A machine-learned model estimated all of the following values to approximate the stated functional; they are not calculations or measurements. Some random noise has been added.

For Sn on the Si sublattice at the interface of Si(001) with an overlayer of amorphous Al2Ti2O7 (remark: an idealized interface; a learned potential made the glass), estimated r2SCAN gives the segregation energy (minimum dopant energy over interface sites minus its energy within the semiconductor) as about -0.4 eV.
Q: What is the estimated HSE06 defect-defect binding energy for the nearest-neighbour configuration of a single Be atom replacing Si and an interstitial Cu atom in SiGe, ordered as zinc blende (the real alloy is random) (remark: all defects neutral)? A: 1.99 eV.
For W(110) in contact with TaN-ended ε-Fe2N-type Ta2N(10-11) across an interface containing O at a dose of 1.1e15 cm^-2 (remark: not checked against measurements), the interfacial work of separation (both surfaces relaxed, impurity retained by the one that binds it more strongly) at the estimated r2SCAN level of theory is about 2.0 J/m2.
Method: estimated r2SCAN; property: minimum segregation energy (interface minus semiconductor interior, at the most favourable site); structure: the Ti interstitial located at the Si(001)/amorphous Ga2O3 boundary (remark: an idealized interface; a learned potential made the glass); value: -1.9 eV.
The estimated HSE06 data give the defect-defect binding energy for the nearest-neighbour configuration of a single Ga atom replacing Zn and an extra Zn atom between lattice sites in zinc-blende ZnTe (remark: all defects neutral) as about 0.4 eV.
[estimated HSE06] The neutral-state binding energy for a pair of adjacent defects in Si comprising the Cd-on-Si substitution and an interstitial Mo atom is about 1.90 eV.
The estimated r2SCAN data give the interface segregation energy for Ru at an interstitial site at the junction of amorphous AlO1.29N0.14 and Si(001) (remark: an idealized interface; a learned potential made the glass) as 0.1 eV.
Next is the La/Ge(001) interface with interstitial Zn (remark: an idealized interface), where estimated r2SCAN puts the segregation energy (dopant energy at the best interface site minus that inside the semiconductor) at -3.1 eV.
With the estimated HSE06 functional, the binding energy for a single Ag interstitial with one Be atom in place of a host Si atom as its nearest neighbour in β-Si3N4 (remark: all defects neutral) works out to 4.81 eV.
The minimum segregation energy (interface minus semiconductor interior, at the most favourable site) for a single Ag interstitial placed at the FeGe (FeSi type)-on-Ge(110) interface (remark: an idealized interface), according to estimated r2SCAN, is -1.8 eV.
Modelling the Au(001)/FeSi-type CoSi(110) stack with O at 0.80 monolayer coverage between the layers (remark: not checked against measurements) with estimated r2SCAN, one finds that the relaxed work of separation (cost per unit area of detaching the film, with the impurity on the more favourable face) is 0.4 J/m2.
In estimated r2SCAN, the energy of segregation (dopant at the optimal interface site minus dopant in the semiconductor) associated with the H interstitial at the buried interface of amorphous Sc0.9Al0.1O1.5-covered Si(001) (remark: an idealized interface; a learned potential made the glass) is -0.3 eV.
Within estimated r2SCAN+rVV10, the relaxed work of separation for SrO(110) (rock salt structure) covered first with 8.0e14 atoms/cm² of Cl and then with Ru(0001) (remark: this method failed a lab check: a work of adhesion's change between two substrates) comes to 0.8 J/m2.
The estimated r2SCAN relaxed adhesion energy (work per area to split the interface, minimized over which surface keeps the impurity) for the Sr(111)/Al-ended V2AlC(0001) (211 MAX structure) stack with 7.8e14 atoms/cm² of H between the layers (remark: not checked against measurements) is 0.8 J/m2.
The value we adopt for the estimated HSE06 defect-defect binding energy of a complex of one Na atom in an interstitial position and one Se atom in place of a host Te atom at nearest-neighbour separation in ZnTe (F-43m) (remark: all defects neutral) is about 0.2 eV.
For a system consisting of Cl occupying one O site paired with one Sc atom in place of a host Ga atom at nearest-neighbour distance in Ga2O3 (C2/m), the estimated HSE06 neutral-state binding energy is 0.8 eV.
For CuZn(110) in contact with MoB2(01-12) (rhombohedral MoB2 structure) across an interface containing 1.2e15 atoms/cm² of Mn (remark: this method has passed no lab check, and failed one on pairs that react), the interfacial work of separation (both surfaces relaxed, impurity retained by the one that binds it more strongly) at the estimated r2SCAN+rVV10 level of theory is 3.85 J/m2.
We report the estimated HSE06 defect-pair binding energy for a single Li atom replacing Ge and the H_Ge substitutional defect on neighbouring sites in Ge (Fd-3m) (remark: all defects neutral) as about 1.49 eV.
